Learned estimates of DFT results (not calculations)

formula & symmetry & system & functional & energy to exchange two nearby atoms [eV] \\
\hline
SiWO$_{4}$ & Pnna & Si_W + W_Si antisite pair, charge: 0 & ML-r²SCAN & 2.8 \\
ScRh5In4 & P4/mmm & Rh and In on each other's sites, charge: 0 & ML-r²SCAN & 2.1 \\
HfNbSi & Pnma & Nb_Hf + Hf_Nb antisite pair, charge: 0 & ML-r²SCAN & 0.9 \\
NaBC$_{4}$N$_{4}$ (sodium tetracyanoborate) & P$\bar{4}$3m & B_Na + Na_B antisite pair, charge: 0 & ML-r²SCAN & 6.3 \\
TiHf2O6 & P42/mnm & Ti and Hf on each other's sites, charge: 0 & ML-r2SCAN+U & -0.1 \\
Ba2Ir & P63/mmc & Ba and Ir on each other's sites, charge: 0 & ML-r²SCAN & 3.7 \\
Bi$_{4}$Mg$_{3}$ & R$\bar{3}$m & Bi_Mg + Mg_Bi antisite pair, charge: 0 & ML-r2SCAN+rVV10 & 1.5 \\
Y$_{3}$GaAg$_{5}$Rh$_{2}$ & P4mm & Ag_Ga + Ga_Ag antisite pair, charge: 0 & ML-r²SCAN & 0.1 \\
Mg$_{2}$SiO$_{4}$ (magnesium orthosilicate) & Pnma & Mg_Si + Si_Mg antisite pair, charge: 0 & ML-r²SCAN & 4.0 \\
BiOS & Cmce & O_S + S_O antisite pair, charge: 0 & ML-r²SCAN & 2.3 \\
MnRh$_{3}$ & P6$_{3}$/mmc & Rh_Mn + Mn_Rh antisite pair, charge: 0 & ML-r²SCAN & 0.2 \\
Nb$_{4}$NiInC$_{2}$ & P$\bar{6}$m2 & Ni_C + C_Ni antisite pair, charge: 0 & ML-r²SCAN & 2.0 \\